Ni4SbCu in C2/m, no. 12 by ML-r²SCAN → hydrostatic bulk modulus 182 GPa
CdSiAs2 in I-42d, interstitial As, in the growth that favours it most by ML-r2SCAN+rVV10 with HSE06 band edges (remark: further charges may be stable) → formation energy with Fermi level at valence band top (charge +1) 2.08 eV